## cubic SrCaAuSn [F-43m]
ML-r2SCAN+rVV10 results
volume: 28 Å^3/atom

## cubic BP [F-43m], Si substitutional on B
ML-r2SCAN with HSE06 band edges results
remark: further charges may be stable
(0/+) donor level below the conduction band: 0.1 eV

## trigonal NiZrBr6 [P-31m]
ML-r2SCAN+U+rVV10 results
predicted min. direct gap: 2.6 eV

## hexagonal SrGaSi [P-6m2]
ML-r2SCAN+rVV10 results
DOS at E_F: 0.35 per eV per atom

## HfSc28Zn2In21Co8 [Ima2]
ML-r2SCAN results
Debye temperature (Θ_D): 326 K

## I-42d CuAlS2(101) on top of F-43m CuI(100), lattice match 2
ML-r2SCAN+rVV10 with HSE06 band edges results
conduction-band offset (film minus the substrate): -0.1 eV

## monoclinic Ta2TiTe6 [C2/m]
ML-r2SCAN+rVV10 results
v_m: 1.9 km/s

## monoclinic ScTi2Fe4P4 [Pm]
ML-r2SCAN results
resistivity–mean free path product along the worst axis: 71 ×10⁻¹⁶ Ω m²

## cubic Cs2CdF4 [Fd-3m]
ML-DD-r2SCANH with spin-orbit coupling results
E_g^dir − E_g (DD-r2SCANH): 0.09 eV

## cubic Y2PaTiCo2O10 [P-43m], T = 300 K
ML-r2SCAN+U results
heat-capacity-weighted anharmonic linewidth-to-frequency ratio in percent: 2.7

## tetragonal AlCl3 [P4/mbm]
ML-r2SCAN + spin-orbit coupling results
VB spin-splitting coefficient α: 0.000 eV Å

## KSc6Sn2N9 [P21/c]
ML-r2SCAN results
predicted min. direct gap: 1.7 eV

## orthorhombic SrFeSiRh4 [Pmmm]
ML-r2SCAN results
interconnect figure of merit ρλ: 21 ×10⁻¹⁶ Ω m²

## hexagonal La14Zn7CuPd2 [P-62m]
ML-r2SCAN results
specific heat c_v at 298 K: 0.22 J/g·K

## orthorhombic BaCa2Pd4 [Immm]
ML-r2SCAN results
mean imaginary dielectric constant ε₂ due to interband transitions at wavelengths of 800 to 2500 nm: 23

## orthorhombic VCrMn2 [C222]
ML-r2SCAN results
spectral width of the hyperbolic regime: 0.00 eV